compound; symmetry; functional; spin-splitting strength α in the conduction band [eV Å]
Sr2ZnCr2Sn2O13; Pmmn; ML-r²SCAN + SOC; 0.0000
Cs2NaSn2Cl7; No. 12; ML-r²SCAN + SOC; 0.0000